Values estimated by a neural network for possibly hypothetical materials (not first-principles results).

Ba2CuNbO6 (I4/m) | ML-r²SCAN | lattice vibrational free energy at 1000 K: -267 meV atom⁻¹
Gd7BO12 (I212121) | ML-r²SCAN | lattice vibrational free energy at 1000 K: -242 meV atom⁻¹
Hf9Co3Sn2S3 (Fmmm) | ML-r²SCAN | lattice vibrational free energy at 1000 K: -415 meV atom⁻¹
Mg3Ga2Se6 (R3) | ML-r²SCAN+rVV10 | lattice vibrational free energy at 1000 K: -400 meV atom⁻¹
Sc7O3N4 (R3m) | ML-r²SCAN | lattice vibrational free energy at 1000 K: -183 meV atom⁻¹
Sr8SeSBr3N3 (P1) | ML-r²SCAN+rVV10 | lattice vibrational free energy at 1000 K: -417 meV atom⁻¹
CaBO2(O2) (P1) | ML-r²SCAN | lattice vibrational free energy at 1000 K: -161 meV atom⁻¹
CsAs (P212121) | ML-r²SCAN+rVV10 | lattice vibrational free energy at 1000 K: -570 meV atom⁻¹
BaCa2F8 (C2/m) | ML-r²SCAN | lattice vibrational free energy at 1000 K: -322 meV atom⁻¹
TaNbPt6 (P3m1) | ML-r²SCAN | lattice vibrational free energy at 1000 K: -458 meV atom⁻¹
MgPdTiS4 (Imma) | ML-r²SCAN | lattice vibrational free energy at 1000 K: -329 meV atom⁻¹
SrCrAsO6 (P312) | ML-r²SCAN+U | lattice vibrational free energy at 1000 K: -195 meV atom⁻¹